Estimates from a network trained on simulations for known or invented materials.

TlOCl (thallium oxychloride) (#59) by ML-r2SCAN with spin–orbit coupling → α (VB spin splitting) 0.0000 eV Å
O6 P2 Rb1 Tb1 (#2) by ML-r²SCAN → highest phonon frequency ω_max 1198 cm⁻¹
C₈H₂₀AlIO (#2) by ML-r2SCAN+rVV10 shifted to the HSE06 gap → estimated energy difference ΔE (absorption onset minus band gap) 0.175 eV
Al4 Au8 Ca1 (#139) by ML-r²SCAN → visible light transmittance of a 10 nm film 27.4 %
Al1 Mn3 Ru2 Sc3 Zr2 (#194) by ML-r²SCAN → mean imaginary part of the interband dielectric function from 800 to 2500 nm 46.8
Al2V2CrGa2 (R-3m) by ML-r²SCAN → imaginary dielectric function ε2 (interband only) at 0.5 eV 29.6
Ca2 Ga1 Zn5 (#139) by ML-r²SCAN → ratio of absorption cross-section to particle volume for a small sphere suspended in water at wavelengths of 400 to 700 nm 15.6 μm²/μm³
Ba2 Ca1 O6 Sc2 (#139), calculated at 300 K by ML-r²SCAN → Λ_median of heat-carrying phonons 15.2 nm